# Output of a DFT surrogate (not first-principles results)

[ML-DFT-r2SCAN] InHf2Zn [P4/mmm]: interband imaginary permittivity ε″ at 0.5 eV = 51